Estimates for ideal, clean interfaces

crystal & functional & remark & result \\
\hline
WSi$_{2}$ (110) (I4/mmm) deposited on GaAs (110) (F$\bar{4}$3m) & ML-predicted r2SCAN+rVV10 & this method failed a lab check: work of separation & interface separation energy 1.54 J m-2 \\
YbHg (111) (Pm$\bar{3}$m) deposited on Cr$_{2}$AlC (0001) (P6$_{3}$/mmc) & ML-predicted r2SCAN+rVV10 & - & interface separation energy 2.6 J m-2 \\
ZrRu (100) (Pm$\bar{3}$m) deposited on Li (110) (Im$\bar{3}$m) & ML-predicted r2SCAN+rVV10 & - & interface separation energy 2.63 J m-2 \\
Cmcm ZrGe2(021) on Pm-3m PrHg(110) & ML-predicted r2SCAN+rVV10 & - & interface separation energy 1.99 J m-2 \\
R-3m PtCoO2(0001) on Ibam Ba2ZnSb2(010) & ML-predicted r2SCAN+rVV10 & this method failed a lab check: work of separation & interface separation energy 2.72 J m-2 \\
YH$_{2}$ (111) (Fm$\bar{3}$m) deposited on GeSb$_{2}$Te$_{4}$ (0001) (R$\bar{3}$m) & ML-predicted r2SCAN+rVV10 & this method failed a lab check: work of separation & interface separation energy 1.02 J m-2 \\
Bi$_{2}$OS$_{2}$ (001) (P4/nmm) deposited on Ba$_{3}$P$_{2}$O$_{8}$ (0001) (R$\bar{3}$m) & ML-predicted r2SCAN+rVV10 & - & interface separation energy 0.36 J m-2 \\
Pb (100) (Fm$\bar{3}$m) deposited on Ta$_{2}$Ni (110) (I4/mcm) & ML-predicted r2SCAN+rVV10 & - & interface separation energy 2.63 J m-2 \\
KTbS$_{2}$ (0001) (R$\bar{3}$m) deposited on ThCl$_{4}$ (101) (I4$_{1}$/amd) & ML-predicted r2SCAN+rVV10 & - & interface separation energy 0.24 J m-2 \\
I4/mmm HfH2(101) on P42/mnm RuO2(101) & ML-predicted r2SCAN+rVV10 & - & interface separation energy 3.88 J m-2 \\
FeRh (110) (Pm$\bar{3}$m) deposited on Zn$_{2}$SnO$_{4}$ (010) (Imma) [spinel (110)] & ML-predicted r2SCAN+rVV10 & this method failed a lab check: work of separation & interface separation energy 3.67 J m-2 \\
Pm-3m TiRu(100) on P21 HfZrO4(001) [ferroelectric hafnia (100)] & ML-predicted r2SCAN+rVV10 & this method failed a lab check: work of separation & interface separation energy 2.61 J m-2 \\
Cmcm YSi(001) on P6/mmm YbSi2(10-11) & ML-predicted r2SCAN+rVV10 & - & interface separation energy 1.58 J m-2 \\
Zr$_{5}$Al$_{3}$C (10$\bar{1}$0) (P6$_{3}$/mcm) deposited on Hf (10$\bar{1}$1) (P6$_{3}$/mmc) & ML-predicted r2SCAN+rVV10 & - & interface separation energy 3.38 J m-2 \\
CoAl (110) on a MgB-terminated MgB$_{2}$ (10$\bar{1}$4) substrate & ML-predicted r2SCAN+rVV10 & this method has passed no lab check, and failed one on pairs that react & work of interfacial separation per unit area 2.6 J m-2 \\
Sb(0001) on N-ended Ti3AlN(111) (antiperovskite structure) & ML-predicted r2SCAN+rVV10 & this method has passed no lab check, and failed one on pairs that react & work of interfacial separation per unit area 0.81 J m-2 \\